# Surrogate-model predictions for real and hypothetical materials

We ran ML-r²SCAN+rVV10 on amorphous Te-Se-Ge (34 at.% Se and 24 at.% Ge, balance Te) (remark: a learned potential made the glass) and found that its mass density (ρ) is 4.88 g/cm³.
When amorphous yttrium silicon oxide (Y0.92Si0.08O1.54) is calculated with ML-r²SCAN+rVV10 (remark: a learned potential made the glass), the mass density (ρ) is 4.97 g/cm³.
When amorphous Si63Hf37 oxide is calculated with ML-r²SCAN+rVV10 (remark: a learned potential made the glass), the mass density (ρ) is 4.55 g/cm³.
We ran ML-r²SCAN+rVV10 on amorphous Co-Se-Zr (46 at.% Se and 6 at.% Zr, balance Co) (remark: a learned potential made the glass) and found that its mass density (ρ) is 6.26 g/cm³.
We ran ML-r²SCAN+rVV10 on amorphous Y33Te63Se4 (remark: a learned potential made the glass) and found that its mass density (ρ) is 5.51 g/cm³.
When amorphous silicon boron zirconium oxide (Si0.63B0.21Zr0.16O1.895) is calculated with ML-r²SCAN+rVV10 (remark: a learned potential made the glass), the mass density (ρ) is 2.59 g/cm³.
When amorphous Sn-doped ZrO2 (18 cation % Sn) is calculated with ML-r²SCAN+rVV10 (remark: a learned potential made the glass), the mass density (ρ) is 5.69 g/cm³.
When Mo-Ta-Y glass (22 at.% Ta and 8 at.% Y, balance Mo) is calculated with ML-DFT-r2SCAN (remark: a learned potential made the glass), the mass density (ρ) is 10.75 g/cm³.
When amorphous Fe71Co22Ti7 is calculated with ML-DFT-r2SCAN (remark: a learned potential made the glass), the mass density (ρ) is 7.67 g/cm³.
When amorphous Nb72Si22Y6 oxide is calculated with ML-r²SCAN+rVV10 (remark: a learned potential made the glass), the mass density (ρ) is 3.85 g/cm³.
We ran ML-r²SCAN+rVV10 on amorphous Sn54In24W12Ni10 oxide (remark: a learned potential made the glass) and found that its mass density (ρ) is 6.69 g/cm³.
We ran ML-r²SCAN+rVV10 on amorphous IGZO (Ga:In:Zn = 67:24:9) (remark: a learned potential made the glass) and found that its mass density (ρ) is 5.71 g/cm³.
When amorphous tin indium tungsten oxide (Sn0.65In0.18W0.17O2.08) is calculated with ML-r²SCAN+rVV10 (remark: a learned potential made the glass), the mass density (ρ) is 6.67 g/cm³.
We ran ML-r²SCAN+rVV10 on Al-P-Ge glass (25 at.% P and 11 at.% Ge, balance Al) (remark: a learned potential made the glass) and found that its mass density (ρ) is 3.36 g/cm³.
When amorphous yttrium hafnium zirconium lanthanum oxide (Y0.36Hf0.29Zr0.18La0.17O1.735) is calculated with ML-r²SCAN+rVV10 (remark: a learned potential made the glass), the mass density (ρ) is 6.65 g/cm³.
We ran ML-r²SCAN+rVV10 on amorphous S-Si (39 at.% Si, balance S) (remark: a learned potential made the glass) and found that its mass density (ρ) is 2.05 g/cm³.
When Fe-Zr-Si glass (18 at.% Zr and 14 at.% Si, balance Fe) is calculated with ML-DFT-r2SCAN (remark: a learned potential made the glass), the mass density (ρ) is 7.00 g/cm³.
We ran ML-r²SCAN+rVV10 on amorphous Se-As-S (30 at.% As and 18 at.% S, balance Se) (remark: a learned potential made the glass) and found that its mass density (ρ) is 4.01 g/cm³.
When amorphous Ge42Se26Te32 is calculated with ML-r²SCAN+rVV10 (remark: a learned potential made the glass), the mass density (ρ) is 5.07 g/cm³.
When amorphous Se-Ge-Zr-Te (27 at.% Ge, 24 at.% Zr and 13 at.% Te, balance Se) is calculated with ML-r²SCAN+rVV10 (remark: a learned potential made the glass), the mass density (ρ) is 5.29 g/cm³.
We ran ML-r²SCAN+rVV10 on amorphous titanium indium lead oxide (Ti0.56In0.39Pb0.05O1.755) (remark: a learned potential made the glass) and found that its mass density (ρ) is 5.40 g/cm³.
When amorphous P-S (36 at.% S, balance P) is calculated with ML-r²SCAN+rVV10 (remark: a learned potential made the glass), the mass density (ρ) is 2.25 g/cm³.
We ran ML-r²SCAN+rVV10 on amorphous Y-B-O (cation ratio Y:B = 73:27) (remark: a learned potential made the glass) and found that its mass density (ρ) is 4.65 g/cm³.
We ran ML-r²SCAN+rVV10 on amorphous SiTaON (27.7 at.% Si, 9.2 at.% Ta, 32.2 at.% O and 30.9 at.% N) (remark: a learned potential made the glass) and found that its mass density (ρ) is 4.56 g/cm³.
We ran ML-DFT-r2SCAN on Ni-Al-Si glass (18 at.% Al and 13 at.% Si, balance Ni) (remark: a learned potential made the glass) and found that its mass density (ρ) is 7.25 g/cm³.
We ran ML-r²SCAN+rVV10 on amorphous Ge-doped SiO2 (24 cation % Ge) (remark: a learned potential made the glass) and found that its mass density (ρ) is 2.57 g/cm³.
When amorphous Si45As15Se40 is calculated with ML-r²SCAN+rVV10 (remark: a learned potential made the glass), the mass density (ρ) is 3.41 g/cm³.
We ran ML-r²SCAN+rVV10 on amorphous Te-Ge-Se (21 at.% Ge and 11 at.% Se, balance Te) (remark: a learned potential made the glass) and found that its mass density (ρ) is 5.28 g/cm³.
When amorphous Se92Sr8 oxide is calculated with ML-r²SCAN+rVV10 (remark: a learned potential made the glass), the mass density (ρ) is 4.19 g/cm³.
When amorphous Si-Zr-O (cation ratio Si:Zr = 65:35) is calculated with ML-r²SCAN+rVV10 (remark: a learned potential made the glass), the mass density (ρ) is 3.21 g/cm³.
When amorphous Mg51Zn49 oxynitride with 19% N is calculated with ML-r²SCAN+rVV10 (remark: a learned potential made the glass), the mass density (ρ) is 4.13 g/cm³.
When Fe-Co-Y glass (20 at.% Co and 6 at.% Y, balance Fe) is calculated with ML-DFT-r2SCAN (remark: a learned potential made the glass), the mass density (ρ) is 7.52 g/cm³.